Machine-learning estimates, not calculations

compound & symmetry & system & theory & association energy for Li$_\text{Hf}^{-3}$ + H$_\text{i}^{+1}$ → (Li$_\text{Hf}$–H$_\text{i}$)$^{-2}$ (energy released on pairing) [eV] \\
\hline
monoclinic HfO2 & P21/c & Li on Hf's site next to interstitial H & ML-HSE06 hybrid DFT & 1.64 \\